Predictions of a model fitted to DFT for possibly hypothetical materials:

ML-vdW-DF-cx run on N4 Tb1 Ti1 V1 (space group P4122, #91) (remark: 4f levels left out) finished: estimated band gap = 0.41 eV